Estimated by a model fitted to DFT

crystal, space group, system, theory, remark, result
BN, F-43m, vacancy of B next to interstitial Cu, ML-hybrid DFT (HSE06), -, E_b for (Vac(B)-Cuᵢ)′ formed from Vac(B)′′ + Cuᵢ• (energy released on pairing) 5.58 eV
α-gallium nitride, -, Oᵢ-Hᵢ associate, ML-hybrid DFT (HSE06), -, E_b for (Hᵢ-Oᵢ)′ formed from Hᵢ• + Oᵢ′′ (energy released on pairing) 2.1 eV
β-silicon nitride, -, K(Si)-Cd(Si) associate, ML-predicted hybrid DFT (HSE06), -, E_b for (Cd(Si)-K(Si))× formed from Cd(Si)′ + K(Si)• (energy released on pairing) 1.45 eV
zinc-blende ZnTe, -, Hᵢ-Be(Zn) associate, estimated hybrid DFT (HSE06), -, E_b for neutral pair from neutral constituents (energy released on pairing) 0.33 eV
β-gallium oxide, C2/m, vanadium interstitial neighboring a vacant Ga site, ML-estimated hybrid DFT (HSE06), -, E_b for (Vac(Ga)-vanadiumᵢ)•• formed from Vac(Ga)′ + vanadiumᵢ••• (energy released on pairing) 4.22 eV
wurtzite zinc oxide, -, Cuᵢ-Ta(Zn) associate, ML-estimated hybrid DFT (HSE06), -, E_b for (Ta(Zn)-Cuᵢ)• formed from Ta(Zn)• + Cuᵢ• + e⁻ (energy released on pairing) -0.18 eV
wurtzite aluminum nitride, -, Clᵢ-B(Al) associate, ML-predicted hybrid DFT (HSE06), shallow levels aren't counted, (0/−1) acceptor level above the valence band 3.57 eV
monoclinic hafnium oxide, -, Na(Hf)-As(O) associate, surrogate hybrid DFT (HSE06), shallow levels aren't counted, (+4/+2) transition level above the valence band 1.85 eV
tungstenite (tungsten disulfide), P6₃/mmc, Y(W)-N(S) associate, ML-estimated hybrid DFT (HSE06), shallow levels aren't counted, (0/−1) acceptor level above the valence band 0.36 eV
monoclinic IGZO, P2/m, "Inᵢ-Beᵢ associate, atomically ordered alloy", estimated hybrid DFT (HSE06), -, E_b for (Beᵢ-Inᵢ)••• formed from Beᵢ•• + Inᵢ• (energy released on pairing) -0.56 eV
HfZrO4, Pc, "Ca on Hf's site next to La on Zr's site, an ordered alloy", estimated hybrid DFT (HSE06), -, E_b for (Ca(Hf)-La(Zr))′ formed from Ca(Hf)× + La(Zr)′ (energy released on pairing) 0.48 eV
bixbyite indium oxide, Ia3̄, W(In)-S(O) associate, ML-predicted hybrid DFT (HSE06), -, E_b for neutral pair from neutral constituents (energy released on pairing) -0.03 eV
monoclinic ZrO2, P21/c, Fe on Zr's site next to Ga on Zr's site, ML-predicted hybrid DFT (HSE06), shallow levels aren't counted, (+2/+1) double donor level above the valence band 0.31 eV
α-germanium, -, Nᵢ-Coᵢ associate, ML-predicted hybrid DFT (HSE06), -, E_b for (Coᵢ-Nᵢ)• formed from Coᵢ• + Nᵢ× (energy released on pairing) 0.68 eV
zinc-blende SiGe, F-43m, "P on Si's site next to interstitial vanadium (V, which isn't a vacancy), an ordered alloy", ML-hybrid DFT (HSE06), -, E_b for (P(Si)-vanadiumᵢ)× formed from P(Si)• + vanadiumᵢ× + e⁻ (energy released on pairing) 0.51 eV
MgO, Fm-3m, vacancy of O next to a vacancy of O, ML-hybrid DFT (HSE06), -, E_b for (Vac(O)-Vac(O))•• formed from Vac(O)• + Vac(O)• (energy released on pairing) -0.28 eV
zinc-blende gallium antimonide, F4̄3m, "Mnᵢ diffusion, q = +1", ML-estimated DFT (r2SCAN), -, migration barrier 0.36 eV
zinc-blende gallium arsenide, -, Kᵢ-Hᵢ associate, ML-hybrid DFT (HSE06), -, E_b for neutral pair from neutral constituents (energy released on pairing) 1.58 eV
zinc-blende gallium phosphide, F4̄3m, Feᵢ-Beᵢ associate, ML-hybrid DFT (HSE06), shallow levels aren't counted, (+2/+1) double donor level above the valence band 1.07 eV
3C-silicon carbide, F4̄3m, "vacancy-mediated Ru diffusion on the Si sublattice, q = +1", estimated DFT (r2SCAN), -, migration barrier 5.43 eV
cubic yttrium oxide, -, O(Y)-Ag(Y) associate, ML-hybrid DFT (HSE06), -, E_b for (Ag(Y)-O(Y))′′′′′ formed from Ag(Y)′′ + O(Y)′′′ (energy released on pairing) -0.94 eV
quartz (silica), P3₂21, Cuᵢ-Na(Si) associate, ML-estimated hybrid DFT (HSE06), -, E_b for neutral pair from neutral constituents (energy released on pairing) 7.68 eV
CuAu-type InGaAs₂, -, "Mnᵢ-Li(In) associate, atomically ordered alloy", estimated hybrid DFT (HSE06), shallow levels aren't counted, (+1/0) donor level above the valence band 0.04 eV
cubic BAs, -, Br on As's site next to F on As's site, ML-estimated hybrid DFT (HSE06), shallow levels aren't counted, (0/−1) acceptor level above the valence band 1.6 eV
zinc-blende cadmium telluride, -, I(Te)-Hf(Cd) associate, ML-hybrid DFT (HSE06), -, E_b for (Hf(Cd)-I(Te))••• formed from Hf(Cd)•• + I(Te)• (energy released on pairing) -0.69 eV
zircon-type hafnium silicate, -, P(Si)-Be(Si) associate, ML-hybrid DFT (HSE06), shallow levels aren't counted, (−3/−5) transition level above the valence band 7.05 eV
A-type lanthanum oxide, -, vanadium interstitial neighboring a Fe interstitial, ML-estimated hybrid DFT (HSE06), -, E_b for (Feᵢ-vanadiumᵢ)••••• formed from Feᵢ•• + vanadiumᵢ••• (energy released on pairing) -0.5 eV
cubic Sc2O3, Ia-3, "N on O's site next to interstitial vanadium (V, which isn't a vacancy)", estimated hybrid DFT (HSE06), shallow levels aren't counted, (+1/0) donor level above the valence band 3.92 eV
θ-alumina, C2/m, "Niᵢ diffusion, q = +1", ML-predicted DFT (r2SCAN), -, migration barrier 0.17 eV
α-SnO, P4/nmm, Ti on Sn's site next to Y on Sn's site, ML-estimated hybrid DFT (HSE06), -, E_b for (Ti(Sn)-Y(Sn))• formed from Ti(Sn)× + Y(Sn)• (energy released on pairing) 0.03 eV
alpha-quartz germanium dioxide, -, Mnᵢ-Se(O) associate, ML-predicted hybrid DFT (HSE06), shallow levels aren't counted, (0/−1) acceptor level above the valence band 5.09 eV